Estimated by a model fitted to DFT

crystal; system; theory; binding energy (positive if they attract) (between neutral defects) [eV]
cubic BAs; Cl–K defect pair (Cl_As–K_i); ML-DFT-HSE06; 0.62